Provenance: each value below was estimated by a machine-learned model emulating the named method, and none was calculated or measured. Some random noise has been added.

For a vacancy of O next to S on O's site in alpha-quartz GeO2 (P3121), we find the ML-estimated HSE06 hybrid DFT binding energy for neutral defects (energy cost of separating the pair) to be about 0.0 eV.
For Se at a site normally held by Ge located at the Ge (111)/Sn boundary (remark: an idealized interface), the segregation energy (negative when the best interface site is more stable than a site inside the semiconductor) at the ML-estimated r2SCAN meta-GGA level of theory is -2.0 eV.
With the ML-estimated HSE06 hybrid DFT functional, the binding energy (positive if they attract) (between neutral defects) for an Al_Si-In_Si pair in zinc-blende GeSi (an ordered alloy) works out to 0.68 eV.
Turning to bismuth substituting for oxygen adjacent to chlorine substituting for oxygen in cubic yttrium sesquioxide (Ia-3, cubic), the ML-estimated HSE06 hybrid DFT binding energy of the complex for neutral defects (isolated defects minus complex) amounts to 2.6 eV.
As for a Ca-for-Zr substitution neighboring a Fe interstitial defect (Ca_{Zr}–Fe_{i}) in baddeleyite (ZrO2), the binding energy (positive if they attract) (between neutral defects) with ML-estimated HSE06 hybrid DFT comes out at 5.23 eV.
Next is C at an interstitial site at the buried interface of Mg (hcp)-covered Si (100) (remark: an idealized interface), where ML-estimated r2SCAN meta-GGA puts the dopant segregation energy at -2.3 eV.
At the ML-estimated r²SCAN+rVV10 level, the work of separation (relaxed separated slabs minus the joined interface, per unit area, with the impurity on its preferred side) for an overlayer of TiN (001) on Ti-terminated TiB2 (0001) (aluminium diboride type) with H at 2.1 atoms per nm² at the buried interface (remark: this method has passed no lab check, and failed one on pairs that react) is 2.8 J/m2.
The ML-estimated HSE06 hybrid DFT data give the complex binding energy (positive if bound) for neutral defects for the tantalum-cobalt pair (Ta_i–Co_Hf) in monoclinic HfO2 (P21/c) as 7.66 eV.
For a defect pair of a F interstitial defect and a Ru interstitial defect in 2H-MoS2, the pairing energy (neutral pair from neutral constituents, positive if bound) at the ML-estimated HSE06 hybrid DFT level of theory is about 1.8 eV.
The short answer is that the ML-estimated r²SCAN+rVV10 relaxed separation work (lower of the values for leaving the impurity on the film or on the substrate) for Pt (111) bonded to IrO2 (110) (rutile type) with 12.5 atoms/nm² of C in between (remark: this method has passed no lab check, and failed one on pairs that react) is 2.5 J/m2.
The ML-estimated HSE06 hybrid DFT functional places the binding energy Eb for neutral defects (positive means attraction) for C on Si's site next to Sb on Si's site in diamond cubic Si (Fd-3m) at 0.3 eV.
For an extra Cl atom on the monolayer and an adsorbed Fe atom in adjacent positions in the 1L-MoS2 lattice, the binding energy (energy released when two neutral defects form a neutral pair) expected from ML-estimated HSE06 hybrid DFT is 4.0 eV.
In the case of B on Ge's site next to F on Ge's site in zinc-blende SiGe (F-43m, an ordered alloy), the pairing energy for neutral defects (> 0 is attractive) from ML-estimated HSE06 hybrid DFT is 0.8 eV.
The ML-estimated r2SCAN meta-GGA value of the interface segregation energy for the Zr_i defect sitting between the W film and the Si (110) surface (remark: an idealized interface) is -2.34 eV.
System: the Sb_Al–Cl_O center in rhombohedral LaAlO3; functional: ML-estimated HSE06 hybrid DFT; binding energy (positive if they attract) (between neutral defects): -0.94 eV.
For a single Te4V defect in Si after capturing an interstitial Zr atom, the neutral-interstitial binding energy expected from ML-estimated HSE06 hybrid DFT is about 0.39 eV.
Based on ML-estimated HSE06 hybrid DFT, the total cluster binding energy for a single S3BeV defect in α-Ge (remark: all defects neutral) is estimated at about 7.6 eV.
In this work, the segregation energy (energy change on moving the dopant from inside the semiconductor to its most stable interface site) for the Mn interstitial at an interface site in the CuS2/Si (110) stack (remark: an idealized interface) at the ML-estimated r2SCAN meta-GGA level is -1.9 eV.
